# A fitted model's guesses for possibly hypothetical materials (not calculations)

ML-r2SCAN meta-GGA predicts that OGe3 (space group Cmcm) has an estimated energy band gap of 0.00 eV.

ML-r2SCAN meta-GGA gives In4MgN5 (space group I4/mmm) a shear modulus of 94 GPa.

ML-r²SCAN+rVV10 gives C13H18BrNO (space group P21) an electron effective mass of 6.1 mₑ.

ML-r²SCAN, quasi-harmonic to first order gives CaPt3Al2 (space group P6/mmm) a mean linear thermal expansion coefficient at 300 K from r2SCAN of 10.4 ×10⁻⁶ K⁻¹.